Machine-learning estimates, not calculations

* diamond, Pd_C-S_C complex: ML-HSE06 (remark: shallow levels aren't counted) ε(+2/+1) referenced to the valence band edge 0.4 eV